## La₃Au₂Si₄ (space group C2/m, no. 12)
ML-DFT (r2SCAN) results
interband ε2 (2 eV): 16.3